Rough figures, taken from calculations and perturbed at random

| compound | case | theory | result |
|---|---|---|---|
| wurtzite AlN | Hf_Al-N_i complex | approximate HSE06 | fixed-charge binding energy (q = 0) 1.34 eV |
| monoclinic HfO2 | single F atom replacing O directly beside a single Sc atom replacing Hf | approximate HSE06 | neutral-state association energy 5.36 eV |